Output of a DFT surrogate for materials that may not exist

Task: estimate the ML-HSE06 hybrid DFT result for Sn₆ZnS₅ (No. 12).
Answer: estimated band gap E_g 0.00 eV

Task: estimate the ML-DD-RSH-CAM with spin-orbit coupling result for HfZr₄Ti₂Sn₂O₁₈ (No. 1).
Answer: estimated band gap E_g 5.69 eV

Q: What does ML-HSE06 hybrid DFT give for Na4Ag2AsP (Amm2)?
A: The estimated band gap E_g is 1.27 eV.

Q: What does ML-HSE06 hybrid DFT give for ScCo₂CAs (No. 63)?
A: The estimated band gap E_g is 0.00 eV.

Task: estimate the ML-HSE06 hybrid DFT result for RhO₂(Au₃H₁₂N₂)(SO₄)₂·H₂O (No. 13).
Answer: estimated band gap E_g 3.24 eV

Task: estimate the ML-HSE06 hybrid DFT result for ordered MnSb₂.₂₅As₀.₇₅ (No. 148).
Answer: estimated band gap E_g 0.00 eV

Task: estimate the ML-HSE06 hybrid DFT result for Fr₃GdBr₆ (No. 167).
Answer: estimated band gap E_g 5.27 eV

Q: What does ML-HSE06 hybrid DFT give for SrFeSi₂O₆ (No. 15)?
A: The estimated band gap E_g is 3.57 eV.

Task: estimate the ML-HSE06 hybrid DFT result for Cu2HgGeO4 (Pc).
Answer: estimated band gap E_g 0.64 eV

Task: estimate the ML-G0W0 with spin-orbit coupling result for KNaZnP2O7 (P21/c).
Answer: estimated band gap E_g 8.10 eV

Task: estimate the ML-HSE06 hybrid DFT result for AgInGe₂P₄ (No. 121).
Answer: estimated band gap E_g 0.29 eV

Q: What does ML-DD-RSH-CAM with spin-orbit coupling give for C8H5CrNO3 (P21/c)?
A: The estimated band gap E_g is 5.22 eV.

Task: estimate the ML-HSE06 hybrid DFT result for Ca2Cd(Te2O4F2)(TeO3)2 (P-1).
Answer: estimated band gap E_g 4.67 eV

Task: estimate the ML-HSE06 hybrid DFT result for Sc₂GeTe (No. 216).
Answer: estimated band gap E_g 0.00 eV

Task: estimate the ML-HSE06 with spin-orbit coupling result for RbCO₂N₅ (No. 14).
Answer: estimated band gap E_g 4.36 eV

Task: estimate the ML-HSE06 hybrid DFT result for GaC₃NS₂Cl₅ (No. 2).
Answer: estimated band gap E_g 1.38 eV

Task: estimate the ML-HSE06 hybrid DFT result for C₄H₅O₄NSe (No. 2).
Answer: estimated band gap E_g 4.22 eV

Q: What does ML-HSE06 hybrid DFT give for GaS₂ (No. 115)?
A: The estimated band gap E_g is 1.77 eV.

Q: What does ML-HSE06 hybrid DFT give for ReOBr₄ (No. 87)?
A: The estimated band gap E_g is 0.94 eV.

Q: What does ML-HSE06 hybrid DFT give for C₁₀H₁₆N₆NiO₆ (No. 14)?
A: The estimated band gap E_g is 4.45 eV.

Q: What does ML-HSE06 hybrid DFT give for Fe₂Pt₉Cu (No. 123)?
A: The estimated band gap E_g is 0.00 eV.

Task: estimate the ML-HSE06 hybrid DFT result for RbBiBr₄ (No. 13).
Answer: estimated band gap E_g 3.80 eV

Q: What does ML-HSE06 hybrid DFT give for Be₄CrSb₂Se₇S (No. 13)?
A: The estimated band gap E_g is 0.89 eV.

Q: What does ML-GW (G₀W₀@r2SCAN) give for B₄CO₄ (No. 36)?
A: The estimated band gap E_g is 8.69 eV.

Task: estimate the ML-HSE06 hybrid DFT result for AlGe₄N₅ (No. 166).
Answer: estimated band gap E_g 1.79 eV

Q: What does ML-DD-r2SCANH with spin-orbit coupling give for rubidium niobate (RbNbO₃) (No. 194)?
A: The estimated band gap E_g is 4.17 eV.

Q: What does ML-HSE06 hybrid DFT give for Ca₂HfSe₄ (No. 64)?
A: The estimated band gap E_g is 1.51 eV.

Q: What does ML-HSE06 hybrid DFT give for K2Rb2TeS (P4mm)?
A: The estimated band gap E_g is 2.90 eV.

Q: What does ML-HSE06 hybrid DFT give for C6H8ClNO (P21/c)?
A: The estimated band gap E_g is 4.33 eV.

Q: What does ML-HSE06 hybrid DFT give for Na₂TbMoO₄(VO₄) (No. 73) (remark: 4f levels left out)?
A: The estimated band gap E_g is 5.09 eV.

Task: estimate the ML-HSE06 hybrid DFT result for CdSnO3 (R-3).
Answer: estimated band gap E_g 2.76 eV

Q: What does ML-HSE06 hybrid DFT give for ErIrSe₃ (No. 62) (remark: 4f levels left out)?
A: The estimated band gap E_g is 1.26 eV.